Surrogate-model predictions

formula & method & remark & work per unit area to separate the interface into two free surfaces [J/m^2] \\
\hline
Co2MnSi(110) [Fm-3m] on an YPt2(110) [Fd-3m] substrate & ML-predicted r²SCAN+rVV10 & - & 3.4 \\
HoNiSb(110) [F-43m] on a GaSb(110) [F-43m] substrate & ML-predicted r²SCAN+rVV10 & - & 1.9 \\
Pm-3m ErMg(110) on P-3m1 Sc2C(0001) & ML-predicted r²SCAN+rVV10 & - & 2.2 \\
ZnAl2Te4(100) [I-4] on a CuGaO2(01-12) [R-3m] substrate & ML-predicted r²SCAN+rVV10 & - & 0.3 \\
HfS3(001) [P21/m] on an Ag3PO4(110) [P-43n] substrate & ML-predicted r²SCAN+rVV10 & - & 0.5 \\
Pd(100) [Fm-3m] on a Nb2AlC(0001) [P63/mmc] substrate & ML-predicted r²SCAN+rVV10 & - & 5.7 \\
CaZrO3(010) [Pnma] on a BiOI(001) [P4/nmm] substrate & ML-predicted r²SCAN+rVV10 & - & 0.5 \\
P63/mmc C(0001) on P-62m CaAgP(10-10) & ML-predicted r²SCAN+rVV10 & this method failed a lab check: work of separation & 0.4 \\
Er2O2Se(0001) [P-3m1] on a RbPrSe2(10-11) [R-3m] substrate & ML-predicted r²SCAN+rVV10 & - & 0.5 \\
TiO(20-1) [C2/m] on a NdSe(100) [Fm-3m] substrate & ML-predicted r²SCAN+rVV10 & - & 1.6 \\
P212121 Rb2S5(001) on P3221 CaIr2P2(10-10) & ML-predicted r²SCAN+rVV10 & - & 1.5 \\
TaB(001) [Cmcm] on an Y3Ge5(010) [Fdd2] substrate & ML-predicted r²SCAN+rVV10 & - & 2.7 \\
Pm-3n Nb3Pt(100) on Pm-3n W(100) & ML-predicted r²SCAN+rVV10 & - & 6.7 \\
Pmn21 WTe2(001) on P213 CoSi(100) & ML-predicted r²SCAN+rVV10 & - & 1 \\
Cr3Si(110) [Pm-3n] on a Li(110) [Im-3m] substrate & ML-predicted r²SCAN+rVV10 & - & 2.4 \\
Fm-3m LaSb(100) on Immm Na2PtO2(010) & ML-predicted r²SCAN+rVV10 & this method failed a lab check: work of separation & 0.9 \\
Nb3Au(110) [Pm-3n] on a Cu2ZnGeS4(110) [I-42m] substrate & ML-predicted r²SCAN+rVV10 & this method failed a lab check: work of separation & 2.8 \\
R-3m CuRhO2(01-12) on F-43m GaSb(100) & ML-predicted r²SCAN+rVV10 & - & 1.4 \\
NbSe2(0001) [P63/mmc] on a Sr(0001) [P63/mmc] substrate & ML-predicted r²SCAN+rVV10 & - & 2.2 \\
Ni3N(11-21) [P6322] on a CaF2(111) [Fm-3m] substrate & ML-predicted r²SCAN+rVV10 & this method failed a lab check: work of separation & 0.5 \\
CoSn2(100) [I4/mcm] on a CdS(10-10) [P63mc] substrate & ML-predicted r²SCAN+rVV10 & this method failed a lab check: work of separation & 0.7 \\
Ru2B3(10-10) [P63/mmc] on a Ta2C(10-10) [P-3m1] substrate & ML-predicted r²SCAN+rVV10 & - & 6.3 \\
Nb2C(201) [Pnma] on a VB2(10-12) [P6/mmm] substrate & ML-predicted r²SCAN+rVV10 & - & 4.3 \\
TaN(100) [Fm-3m] on a TaSe3(001) [P21/m] substrate & ML-predicted r²SCAN+rVV10 & - & 1.5 \\
BaPd(010) [Cmcm] on a CoSi(111) [P213] substrate & ML-predicted r²SCAN+rVV10 & - & 2.1 \\
SiO2(101) [P41212] on a Sr4P2O(101) [I4/mmm] substrate & ML-predicted r²SCAN+rVV10 & - & 2.7 \\
TiO(201) [C2/m] on a CsPbBr3(010) [Pnma] substrate & ML-predicted r²SCAN+rVV10 & this method failed a lab check: work of separation & 1.3 \\
ErMg(111) [Pm-3m] on a Hf2Ge(112) [I4/mcm] substrate & ML-predicted r²SCAN+rVV10 & - & 3.2 \\
PdS(001) [P42/m] on a Ba2ZrO4(001) [I4/mmm] substrate & ML-predicted r²SCAN+rVV10 & - & 1.1 \\
HoAs(100) [Fm-3m] on an AuSn4(010) [Ccce] substrate & ML-predicted r²SCAN+rVV10 & - & 1 \\
GaS(0001) [P63/mmc] on a Cs2HgO2(110) [I4/mmm] substrate & ML-predicted r²SCAN+rVV10 & - & 0.3 \\
Cmcm HfSi2(010) on Pnma IrGe(011) & ML-predicted r²SCAN+rVV10 & - & 3.4 \\